Predictions of a model fitted to DFT for known or invented materials (not simulated directly)

We ran ML-r2SCAN+D3 on amorphous arsenic-tellurium-selenium (13 at.% As, 55 at.% Te and 32 at.% Se) (remark: a learned potential made the glass) and found that its ΔEf is 0.09 eV per atom.

We ran ML-r2SCAN+D3 on amorphous germanium-silicon-selenium (22 at.% Ge, 16 at.% Si and 62 at.% Se) (remark: a learned potential made the glass) and found that its ΔEf is -0.28 eV per atom.